Machine-learning estimates, not calculations

We ran ML-estimated r²SCAN+rVV10 on Pnma Ir$_{2}$Si (001)/Pmc2$_{1}$ AlInN$_{2}$ (100) [wurtzite (11-20)] (remark: this method failed a lab check: work of separation) and found that its work of separation is 2.4 J/m².
We ran ML-estimated r²SCAN+rVV10 on P$\bar{3}$m1 SnS$_{2}$ (0001)/Pm$\bar{3}$m RbHgF$_{3}$ (110) and found that its work of separation is 0.2 J/m².
When Fd$\bar{3}$m ScNi$_{2}$ (100)/I4/mmm Cs$_{2}$HgO$_{2}$ (001) is calculated with ML-estimated r²SCAN+rVV10 (remark: this method failed a lab check: work of separation), the work of separation is 1.2 J/m².
When Fm$\bar{3}$m ScS (100)/F$\bar{4}$3m CdSe (110) is calculated with ML-estimated r²SCAN+rVV10 (remark: this method failed a lab check: work of separation), the work of separation is 0.5 J/m².
When Pm$\bar{3}$m RuAl (110)/Pnnm Zr$_{2}$Se (100) is calculated with ML-estimated r²SCAN+rVV10, the work of separation is 2.6 J/m².
We ran ML-estimated r²SCAN+rVV10 on P63/mmc WB2(0001) on Pm-3m CoGa(110) and found that its work of separation is 4.6 J/m².